Approximate values from a learned model for possibly hypothetical materials:

Compound & Space group & Case & Theory & Remark & (+1/0) charge transition level above the VBM [eV] \\
\hline
C2H5AgN2O5 & P21/c & C vacancy & ML-DD-RSH-CAM & further charges may be stable & 1.59 \\
GaP & F-43m & In on Ga's site & ML-DD-RSH-CAM & further charges may be stable & 0.01 \\
BaSnF6 & R-3 & Sb on Sn's site & ML-HSE06 & further charges may be stable & 5.69 \\
V2O5 & Cc, #9 & point defect Ge_V & ML-HSE06 & further charges may be stable & 0.76 \\